ML-r2SCAN predicts that cubic calcium nitride hydride (space group Fd-3m) (remark: without LO-TO splitting) has a top optical phonon of 762 cm-1.
ML-r2SCAN gives monoclinic RuBiSr$_{2}$O$_{6}$ (space group P2$_{1}$/c) (remark: without LO-TO splitting) a top optical phonon of 658 cm-1.
ML-r2SCAN predicts that monoclinic Sb$_{3}$O$_{7}$As (space group Pc) (remark: without LO-TO splitting) has a top optical phonon of 886 cm-1.
ML-r2SCAN gives orthorhombic GaYBa$_{2}$O$_{5}$ (space group Cmc2$_{1}$) (remark: without LO-TO splitting) a top optical phonon of 649 cm-1.
ML-r2SCANh gives In2TiO5 (space group Cmcm) (remark: without LO-TO splitting) a top optical phonon of 785 cm-1.
ML-r2SCAN+rVV10 predicts that tetragonal Sc$_{2}$AgLiTe$_{4}$ (space group I-4) (remark: without LO-TO splitting) has a top optical phonon of 301 cm-1.
ML-r2SCAN predicts that monoclinic SnZnCu$_{2}$Se$_{2}$S$_{2}$ (space group C2) (remark: without LO-TO splitting) has a top optical phonon of 315 cm-1.
ML-r2SCAN gives orthorhombic VBe$_{2}$N$_{3}$ (space group Cmc2$_{1}$) (remark: without LO-TO splitting) a top optical phonon of 940 cm-1.
ML-r2SCAN gives tetragonal BaH$_{2}$O (space group P4/nmm) (remark: without LO-TO splitting) a top optical phonon of 2850 cm-1.
ML-r2SCAN predicts that tetragonal Mg$_{2}$YbSi$_{2}$ (space group I4/mmm) (remark: without LO-TO splitting) has a top optical phonon of 412 cm-1.
ML-r2SCAN gives monoclinic PaLiSeS$_{2}$ (space group P2$_{1}$/m) (remark: without LO-TO splitting) a top optical phonon of 373 cm-1.
ML-HSE06 gives Nd2InAlO6 (space group P21/c) (remark: without LO-TO splitting) a top optical phonon of 692 cm-1.
ML-r2SCAN predicts that Mo2B2O9 (space group Pm) (remark: without LO-TO splitting) has a top optical phonon of 1409 cm-1.
ML-r2SCAN gives triclinic NdZr3F15 (space group P-1, no. 2) (remark: without LO-TO splitting) a top optical phonon of 644 cm-1.
ML-r2SCANh gives tetragonal AlScMgSe$_{4}$ (space group P4$_{1}$22) (remark: without LO-TO splitting) a top optical phonon of 370 cm-1.
ML-r2SCAN gives orthorhombic RbTaS3 (space group Cmcm, no. 63) (remark: without LO-TO splitting) a top optical phonon of 435 cm-1.